Estimated by a model fitted to DFT

Formula, Method, Remark, Work of separation W_sep [J m-2]
Zn(0001) coating on Al-terminated Ti2AlN(0001), ML-estimated r2SCAN+rVV10, "this method has passed no lab check, and failed one on pairs that react", 1.6
orthorhombic Ge2ON2(110) covered by trigonal La2O3(01-11), ML-estimated r2SCAN+rVV10, -, 2
rhombohedral TlSbTe2(01-12) covered by orthorhombic CaTiO3(010), ML-estimated r2SCAN+rVV10, -, 0.4
hexagonal SrPd5(11-21) covered by hexagonal Ti(0001), ML-estimated r2SCAN+rVV10, -, 4.5
cubic Nb3Pt(110) covered by hexagonal BaAg5(0001), ML-estimated r2SCAN+rVV10, -, 2.7
Ir(001) coating on ScPO4(100), ML-estimated r2SCAN+rVV10, this method failed a lab check: a work of adhesion's change between two substrates, 0.9
K(110) on Al2SiO5(001) (andalusite structure), ML-estimated r2SCAN+rVV10, this method failed a lab check: a work of adhesion's change between two substrates, 0.7
orthorhombic Cs2P3(001) covered by D0a TaNi3(010), ML-estimated r2SCAN+rVV10, this method failed a lab check: work of separation, 0.6
cubic Li3Sb(111) covered by hexagonal NiSb(0001), ML-estimated r2SCAN+rVV10, this method failed a lab check: work of separation, 1.6
cubic YPt3(111) covered by cubic SrPd2(111), ML-estimated r2SCAN+rVV10, -, 2.9
cubic CsAu(110) covered by hexagonal Cd(10-11), ML-estimated r2SCAN+rVV10, this method failed a lab check: work of separation, 0.8
spinel Mg2GeO4(111) covered by bcc Na(111), ML-estimated r2SCAN+rVV10, this method failed a lab check: work of separation, 2.1
wurtz-stannite AgCd2GaS4(100) covered by cubic PtSn2(110), ML-estimated r2SCAN+rVV10, this method failed a lab check: work of separation, 0.6
hexagonal NiSb(10-11) covered by cubic TiIr3(110), ML-estimated r2SCAN+rVV10, -, 3.8
trigonal SrSb2O6(10-12) covered by cubic YMg(100), ML-estimated r2SCAN+rVV10, this method failed a lab check: work of separation, 4.1
monoclinic HgCdO2(100) covered by anti-Ruddlesden–Popper Ca4Bi2O(001), ML-estimated r2SCAN+rVV10, -, 1.1